| Compound | Space group | Functional | Plasma frequency [eV] |
|---|---|---|---|
| IrAg3F7 | Cm | ML-r2SCAN | 0.45 |
| NiPd3Sb2 | Cmc21 | ML-r2SCAN | 3.05 |
| Fe2RuZnC | No. 123 | ML-r2SCAN | 2.49 |
| BaPdAuGa2 | No. 10 | ML-r2SCAN | 4.17 |
| Ir5Rh6 | C2/m | ML-r2SCAN | 7.34 |
| Y2HfInN | No. 1 | ML-r2SCAN | 2.55 |
| Ca6IrBi2 | No. 189 | ML-r2SCAN | 1.44 |
| Er2Zr3Ge4 | P21/c | ML-r2SCAN | 2.15 |